Learned estimates of DFT results for materials that may not exist (not first-principles results)

Compound & Functional & Remark & Conduction band offset (CBO, the insulator relative to the semiconductor) [eV] \\
\hline
Al2Be2O5 gate dielectric on InGaAs2 & ML-r2SCAN with hybrid band edges & a learned potential made the glass; this method failed a lab check & 3.55 \\
La0.6Al0.4O1.5 gate dielectric on 4H-SiC & ML-r2SCAN with hybrid band edges & a learned potential made the glass; this method failed a lab check & 0.71 \\